{"compound": "Fe3Co3Si2", "space_group": "R3m", "system": "(10-14) surface", "method": "ML-r²SCAN", "WF [eV]": 4.34}